{"compound": "KHgF₃ (100)/LaPd₃ (110) junction", "method": "ML-r2SCAN+rVV10", "shortest nearest-neighbour distance across the interface [Å]": 2.29}
{"compound": "TaP (101)/hexagonal MoTe₂ (0001) junction, fit 2", "method": "ML-r2SCAN+rVV10", "shortest nearest-neighbour distance across the interface [Å]": 2.86}
{"compound": "rhombohedral Ga₂O₃ (011̄2)/LaGaO₃ (001) junction, fit 2", "method": "ML-r2SCAN+rVV10", "shortest nearest-neighbour distance across the interface [Å]": 1.85}
{"compound": "P-31m SrSb2O6(10-11) on Cmcm InPO4(011)", "method": "ML-r2SCAN+rVV10", "shortest nearest-neighbour distance across the interface [Å]": 2.01}
{"compound": "Pd₃Te₂ (010)/GaAs (110) junction", "method": "ML-r2SCAN+rVV10", "shortest nearest-neighbour distance across the interface [Å]": 2.42}
{"compound": "cubic ZnS (111)A/SrBi₂Ta₂O₉ (100) junction", "method": "ML-r2SCAN+rVV10", "shortest nearest-neighbour distance across the interface [Å]": 1.98}
{"compound": "Fm-3m PbSe(100) on Fm-3m HfO2(111), fit 2", "method": "ML-r2SCAN+rVV10", "shortest nearest-neighbour distance across the interface [Å]": 2.66}
{"compound": "Fm-3m SrCl2(111) on F-43m ZnS(111)A, fit 2", "method": "ML-r2SCAN+rVV10", "shortest nearest-neighbour distance across the interface [Å]": 2.47}
{"compound": "Fddd RuAl2(001) on Cmc21 Si2N2O(110), fit 3", "method": "ML-r2SCAN+rVV10", "shortest nearest-neighbour distance across the interface [Å]": 1.91}
{"compound": "HfC (100)/YTaO₄ (010) junction", "method": "ML-r2SCAN+rVV10", "shortest nearest-neighbour distance across the interface [Å]": 2.24}
{"compound": "P63/mmc Ho(10-10) on I-42d CuInTe2(110)", "method": "ML-r2SCAN+rVV10", "shortest nearest-neighbour distance across the interface [Å]": 2.78}
{"compound": "TiN (100)/Lu₂O₃ (110) junction", "method": "ML-r2SCAN+rVV10", "shortest nearest-neighbour distance across the interface [Å]": 2.00}
{"compound": "Fe (110)/CuS (0001) junction", "method": "ML-r2SCAN+rVV10", "shortest nearest-neighbour distance across the interface [Å]": 2.25}
{"compound": "Fm-3m ErSb(100) on Pnma GeSe(001)", "method": "ML-r2SCAN+rVV10", "shortest nearest-neighbour distance across the interface [Å]": 2.75}
{"compound": "SrSb₂O₆ (101̄1)/B₆As (101̄1) junction", "method": "ML-r2SCAN+rVV10", "shortest nearest-neighbour distance across the interface [Å]": 1.42}
{"compound": "P-3m1 La2O2S(01-11) on Fm-3m BaTe(100)", "method": "ML-r2SCAN+rVV10", "shortest nearest-neighbour distance across the interface [Å]": 2.66}
{"compound": "CaO₂ (001)/ZrS (001) junction", "method": "ML-r2SCAN+rVV10", "shortest nearest-neighbour distance across the interface [Å]": 1.97}
{"compound": "Pd₂Ge (101̄0)/K₂Se (110) junction", "method": "ML-r2SCAN+rVV10", "shortest nearest-neighbour distance across the interface [Å]": 2.50}
{"compound": "CoPt (101)/Cu (111) junction, fit 3", "method": "ML-r2SCAN+rVV10", "shortest nearest-neighbour distance across the interface [Å]": 2.47}
{"compound": "YOF (0001)/Si (110) junction, fit 3", "method": "ML-r2SCAN+rVV10", "shortest nearest-neighbour distance across the interface [Å]": 1.74}
{"compound": "SrMg₂Sb₂ (101̄1)/PbF₂ (110) junction, fit 2", "method": "ML-r2SCAN+rVV10", "shortest nearest-neighbour distance across the interface [Å]": 1.92}
{"compound": "BeTe (110)/ZrTe (112̄0) junction, fit 3", "method": "ML-r2SCAN+rVV10", "shortest nearest-neighbour distance across the interface [Å]": 2.57}
{"compound": "PrMg₂ (111)/Ti₃AlN (100) junction, fit 2", "method": "ML-r2SCAN+rVV10", "shortest nearest-neighbour distance across the interface [Å]": 2.48}
{"compound": "hexagonal CdS (101̄0)/SnS₂ (0001) junction", "method": "ML-r2SCAN+rVV10", "shortest nearest-neighbour distance across the interface [Å]": 3.04}